Estimated by a model fitted to DFT

Compound; Method; Remark; Interfacial work of separation [J m⁻²]
P63/m Nb3Te4(10-10) on R-3m SrSn2As2(0001); ML-r2SCAN+rVV10; -; 0.72
Bi(0001) in contact with WB(110) (α-MoB structure); ML-r2SCAN+rVV10; this method has passed no lab check, and failed one on pairs that react; 1.02